ML-r2SCAN with HSE06 band edges predicts that interstitial Ga in La3GaO6 in Cmc21 (remark: further charges may be stable) has a (0/+) charge transition level above the VBM of 4.38 eV.
ML-r2SCAN+U and HSE06 gives trirutile LiFe2F6 in P42nm a high-frequency dielectric constant of 2.52.
ML-r2SCAN meta-GGA gives Cu2MnGeS4 in I-42m a formation energy per atom of -0.59 eV atom⁻¹.
ML-r2SCAN meta-GGA predicts that ZrIrCo in F-43m has a formation energy per atom of -0.49 eV atom⁻¹.
ML-r2SCAN+rVV10 gives Sr3Tb14Se24 in C2 (remark: without LO-TO splitting) a maximum zone-center phonon frequency (no LO-TO splitting) of 207 cm⁻¹.
ML-r2SCAN and HSE06 gives KNaCuF6 in P312 a high-frequency dielectric constant of 2.30.
ML-r2SCAN+rVV10 with HSE06 band edges predicts that the O self-interstitial in Bi2O2S in Pnma (optimal growth conditions for forming the defect) (remark: further charges may be stable) has a formation energy with the Fermi level at midgap of 1.24 eV.
ML-r2SCAN meta-GGA predicts that a crystalline Ni3Ir electrode on amorphous SiO2 (remark: a learned potential made the glass; this method failed a lab check) has an effective work function of 4.76 eV.
ML-r2SCAN meta-GGA gives a neutral vacant Ca site in Fe2Ca7 in Fmmm (μ_Ca at the Ca-rich limit) a defect formation energy of 1.06 eV.
ML-r2SCAN+rVV10 gives SrCaMgSbP in Cmc21 an electron effective mass m* of 0.36 m₀.
ML-r2SCAN+rVV10 predicts that TlPO2F2 in Cmcm has an estimated bandgap energy of 4.63 eV.
ML-r2SCAN+rVV10 with HSE06 band edges predicts that C2/m Y2Si2O7(110) on Fd-3m MgRh2O4(110) has a valence band lineup (Y2Si2O7 measured from MgRh2O4) of -1.91 eV.
ML-r2SCAN+rVV10 gives amorphous W62Pd19Al19 oxide (remark: a learned potential made the glass) an elastic modulus of 42.9 GPa.
ML-r2SCAN+rVV10 gives the (331) surface of Rb2SnBr6 in Fm-3m a surface energy of 0.18 J/m².
ML-r2SCAN meta-GGA gives double perovskite Sr2NiMoO6 in I4/m an ion-clamped dielectric constant (r²SCAN) of 5.22.
ML-r2SCAN meta-GGA predicts that SiO2/HfO2 (amorphous, oxide dipole layer with La/W = 75/25) (remark: a learned potential made the glass; this method failed a lab check; the HfO2 is largely crystalline) has a Vth change of -0.503 V.
ML-r2SCAN+rVV10 with HSE06 band edges predicts that a N substitutional on As in MgSnAs2 in I-42d (remark: further charges may be stable) has an acceptor ionization energy (-/0) of 1.51 eV.
ML-r2SCAN with HSE06's shift gives melt-quenched amorphous Ge/Si-doped P2O5 (11 cation % Ge and 11 cation % Si) (remark: a learned potential made the glass; this method failed a lab check) an estimated E_Tauc of 6.23 eV.
ML-r2SCAN, quasi-harmonic to first order gives Mg2Al2O5 in P2/m a r²SCAN orientation-averaged coefficient of linear thermal expansion at room temperature of 7.7 ×10⁻⁶ K⁻¹.
ML-r2SCAN+U gives InMn2O6 in P-1 (remark: without LO-TO splitting) a maximum zone-center phonon frequency (no LO-TO splitting) of 735 cm⁻¹.
ML-r2SCAN meta-GGA predicts that the (30-1) surface of Sr3HgGe2N2 in C2 has a surface energy of 0.64 J/m².
ML-HSE06 + SOC gives the In0.25Ga0.75As0.3125Sb0.6875–Al0.8125Ga0.1875As0.125Sb0.875 heterointerface on a (001) In0.1875Ga0.8125Sb substrate (remark: this method failed a lab check) a valence band lineup (In0.25Ga0.75As0.3125Sb0.6875 measured from Al0.8125Ga0.1875As0.125Sb0.875) of 0.31 eV.
ML-r2SCAN+U gives Li4Ni3Ti3Sb2O16 in Cm a bulk modulus of 132 GPa.
ML-r2SCAN meta-GGA predicts that Nb3Ni on amorphous HfSiO4 (remark: a learned potential made the glass) has a work of adhesion W_ad for rigid separation of 1.92 J/m².